Q: What does ML-r²SCAN give for LaIn2Ge2 in P-3m1?
A: The plasma frequency is 4.30 eV.

Task: estimate the ML-r²SCAN result for rhombohedral Pd4Zn3In in R-3m, #166.
Answer: plasma frequency 7.30 eV

Task: estimate the ML-r²SCAN result for rhombohedral Sn2RhHfGa6 in R-3m, #166.
Answer: plasma frequency 4.28 eV

Task: estimate the ML-r²SCAN result for tetragonal Mn2Ru9Ga in P4/mmm, #123.
Answer: plasma frequency 3.88 eV